Neural-network predictions for possibly hypothetical materials.

At the ML-r2SCAN+rVV10 level, the YAgP2Se6 bilayer (remark: this method failed a lab check) shows a work of adhesion of 0.249 J m⁻².
At the ML model of the study of adsorption in HSE06+D4 (starting from r2SCAN+rVV10's structures) level, the (01-15) surface of CaGe3Se4 (space group R3m) shows a ΔE_ads of O (HSE06-D4) of 0.70 eV.
At the ML-r2SCAN level, a neutral strontium-site vacancy in SrTi2ZnAl (space group No. 160) (at the Sr-rich extreme) shows a formation enthalpy of 2.14 eV.
According to ML-r2SCAN, La3Ni2RhAl3 (space group P-62m) has an estimated band gap E_g of 0.00 eV.
According to ML-r2SCAN, amorphous Hf0.81Zr0.19O2 (remark: a learned potential made the glass) has a static relative permittivity ε_r of 20.3.
According to ML-r2SCAN, Ca6Cu5PS7 (space group P63/mmc) has an estimated band gap E_g of 0.70 eV.
According to ML-r2SCAN, La4Sn6Sb2Pt9Rh3 (space group No. 66) has a K_0 of 132 GPa.
According to ML-r2SCAN, IrPt5 (space group No. 216) has a heat of formation of 0.11 eV per atom.
According to ML-r2SCAN, Li6Ca11As6Se13 (space group Pmna) has an average electron effective mass of 0.39 m_0.
According to ML-RPBE, the (010) surface of Y4Sn2Te6RuRh3 (space group No. 63) has an energy of hydrogen adsorption with the revised Perdew–Burke–Ernzerhof (RPBE) functional of -0.13 eV.
According to ML-r2SCAN, the (11-24) surface of Te2Se2O3 (space group No. 147) (from the bulk band edges) has an ionization potential (IP) of 5.62 eV.
According to ML-r2SCAN, L21 HoAu2In has an intrinsic resistivity at 300 K of 20.5 micro-ohm cm.
According to ML-r2SCAN+rVV10, amorphous Si15Te85 (remark: a learned potential made the glass) has a volumetric mass density of 5.15 g/cm^3.
At the ML-r2SCAN level, the (10-110) surface of V2CSe2 (space group R-3m) shows an E_ads(O) from r2SCAN of 0.84 eV.
According to ML-r2SCAN, Tb3ONSe2 (space group C2/m) has an isotropic average of the lattice thermal conductivity tensor at 300 K without isotopic disorder (phonon Boltzmann equation, r2SCAN meta-GGA) of 4.5 W m⁻¹ K⁻¹.
According to ML-r2SCAN+rVV10, the interface between Al(111) and TiSi2(001) (C54 type) (remark: this method failed a lab check) has an interfacial work of separation of 2.47 J m⁻².
According to ML-HSE06, antimony-site tin in ScSbTe3 (space group No. 62) (remark: further charges may be stable) has an acceptor level (0/−1) above E_v of 0.04 eV.
According to ML-r2SCAN+rVV10, the interface between TiN(001) and ZrO2(001) (baddeleyite type) (remark: this method failed a lab check) has an interfacial work of separation of 1.37 J m⁻².
According to ML-r2SCAN with HSE06 band edges, interstitial Sn in Cu10Sn5Se6S9 (space group P212121) (in the growth that favours it most) (remark: further charges may be stable) has a formation energy ΔE_f with the Fermi level at the center of the bandgap of 2.47 eV.
According to ML-r2SCAN, a dilute Al solute in Zr (space group P6/mmm) has a ΔH_sol (elemental solute reference) of -0.75 eV.
According to an ML model of a learned potential, amorphous Si0.53Y0.44Mg0.03OxNy (N/(N+O) = 0.22) has a volumetric mass density of 3.90 g/cm^3.
According to ML-r2SCAN, Ca4Pd (space group Ibam) has an ω_p of 3.10 eV.
According to ML-r2SCAN+rVV10 with HSE06 band edges, a tellurium-site vacancy in Rb2HgGeTeSe3 (space group No. 8) (in the growth limit that most favours this defect) (remark: further charges may be stable) has a formation energy ΔE_f with the Fermi level at the center of the bandgap of 0.97 eV.
At the ML-HSE06 level, PdVF8 (space group No. 59) shows an estimated band gap E_g of 2.61 eV.